Neural-network predictions for known or invented materials (not first-principles results)

With ML-r2SCAN+rVV10, we obtain for Re(0001) on top of Sc-terminated ScB2(0001) (aluminium diboride structure) (remark: this method failed a lab check) a W_adh (upper limit 2 × metal surface energy) of 4.0 J/m2.
With ML-r2SCAN+rVV10, we obtain for Sr(111) on top of LiF(110) (rock salt structure) (remark: this method failed a lab check) a W_adh (upper limit 2 × metal surface energy) of 0.45 J/m2.
With ML-r2SCAN+rVV10, we obtain for Mo(110) on top of Li2CO3(001) (zabuyelite structure) (remark: this method failed a lab check) a W_adh (upper limit 2 × metal surface energy) of 0.5 J/m2.
With ML-r2SCAN+rVV10, we obtain for Sn(100) on top of MgCO3(10−14) (calcite structure) (remark: this method failed a lab check) a W_adh (upper limit 2 × metal surface energy) of 0.30 J/m2.